A fitted model's guesses for real and hypothetical materials (not simulated directly):

amorphous Si77Al16Zr7 oxynitride with 60% N by ML-r2SCAN meta-GGA (remark: a learned potential made the glass) => low-frequency dielectric constant 8.4
Ca1 Cr1 Mn1 O6 (P4₂nm) by ML-r2SCAN+U => effective mass of holes 3.23 mₑ
ScZn/Ga₂AsSb (001) Schottky junction by ML-r2SCAN meta-GGA => areal energy density of the interface -0.55 J/m^2
Al2 Be1 Ga2 Mg1 O8 (R3̄) by ML-r2SCAN0 => static dielectric constant ε_0 7.3
trigonal NiTe₂ (0001) deposited on cubic ZnAl₂S₄ (110) by ML-r2SCAN+rVV10 with HSE06 band edges (remark: this method failed a lab check) => n-type Schottky barrier height 1.10 eV
TiCu2Al on diamond(001) by ML-r2SCAN with HSE06 band edges (remark: this method failed a lab check) => n-type Schottky barrier height 4.10 eV
Sr3Bi2Si3O12 (Ia-3d) by ML-HSE06 hybrid DFT => predicted energy band gap 4.22 eV
monolayer α-In2Se3 (octahedral In down) on 1T-TaS2 by ML-r2SCAN+rVV10 with HSE06 band edges (remark: this method failed a lab check) => n-type Schottky barrier height 0.01 eV
Ba3 Ge2 S4 Y2 (R3̄m) by ML-r2SCAN+rVV10 => compression modulus 59 GPa
Hf1 Pt1 Zn4 (P6/mmm) by ML-r2SCAN meta-GGA => modulus of rigidity 60 GPa
In2 Pb3 Se7 (P2₁) by ML-r2SCAN+rVV10 => predicted energy band gap 0.79 eV
single-layer BiOI/Ag (111) interface by ML-r2SCAN+rVV10 with HSE06 band edges (remark: this method failed a lab check) => n-type Schottky barrier height -0.57 eV